# Surrogate-model predictions for materials that may not exist (not calculations)

SrPt4Ga8 in I4/mmm
functional: ML-r²SCAN
longitudinal elastic wave velocity (vl): 4.2 km/s

AgSeCl3 in Pnma
functional: ML-r²SCAN
vibrational contribution to the free energy at 200 K: -10 meV per atom

ZnGaBiTe4 in I-4
functional: ML-r²SCAN
electron polaron stabilization energy: 10 meV

Sb3PSe8 in I41/a
functional: ML-r2SCAN and r2SCAN+rVV10
ωLO,max: 376 1/cm